Rough figures, taken from calculations and perturbed at random.

The short answer is that the approximate HSE metastable (−/0) defect level below the bottom of the conduction band for Mg at the Hf position complexed with Si at the Hf position in o-hafnia (#29) (remark: the host may rearrange around Mg_Hf–Si_Hf(0)) is about 4.13 eV.
Note that the approximate HSE metastable (2−/−) defect level below the bottom of the conduction band for a vacancy of Sn next to interstitial H in rutile SnO2 (P42/mnm) (remark: v_Sn–H_i can rearrange into a lower defect) is about 0.96 eV.
The table lists the approximate HSE metastable (0/+) defect level below the bottom of the conduction band for Ga at the Al position complexed with Ge at the Al position in aluminum nitride (AlN) as 0.13 eV.
Note that the approximate HSE metastable (−/0) defect level below the bottom of the conduction band for Ga at the Hf position complexed with Sc at the Hf position in monoclinic HZO (HfZrO₄) (#7, ordered alloy structure) (remark: the host may rearrange around Ga_Hf–Sc_Hf(0)) is 3.37 eV.
If approximate HSE is used for Cl at the O position complexed with interstitial H in monoclinic zirconium dioxide (#14), the resulting metastable (2+/3+) defect level below the bottom of the conduction band is about 4.5 eV.
At the approximate HSE level, the metastable (0/+) defect level below the bottom of the conduction band for Cl at the O position complexed with Si at the Al position in α-aluminum oxide (#167) is 2.67 eV.
The entry for a missing Hf atom in orthorhombic hafnia (HfO₂) (#29) (remark: v_Hf can rearrange into a lower defect) records the approximate HSE metastable (3−/2−) defect level below the bottom of the conduction band as 4.2 eV.
The short answer is that the approximate HSE metastable (−/0) defect level below the bottom of the conduction band for a vacancy of O next to interstitial H in Si2N2O (Cmc21) (remark: the atom fills the vacancy) is about 2.94 eV.
According to approximate HSE, the metastable (0/+) defect level below the bottom of the conduction band for a missing S atom in zinc-blende ZnS equals about 2.8 eV.
The metastable (2−/−) defect level below the bottom of the conduction band that approximate HSE assigns to Be at the In position complexed with Cd at the In position in indium phosphide (InP) is about 1.0 eV.
In approximate HSE, the metastable (2+/3+) defect level below the bottom of the conduction band associated with C at the Ga position complexed with C at the N position in gallium nitride (GaN) (remark: the host may rearrange around C_Ga–C_N(+3)) is about 2.21 eV.
For F at the O position complexed with Sn at the Zn position in zinc oxide (ZnO), we find the approximate HSE metastable (+/2+) defect level below the bottom of the conduction band to be about 1.5 eV.
If you need the metastable (0/+) defect level below the bottom of the conduction band for C at the Al position complexed with N at the O position in corundum (aluminum oxide), approximate HSE gives about 6.90 eV.
What does approximate HSE give for the metastable (−/0) defect level below the bottom of the conduction band of Ca on Al's site next to interstitial Cu in alpha-Al2O3 (R-3c)? 0.31 eV.
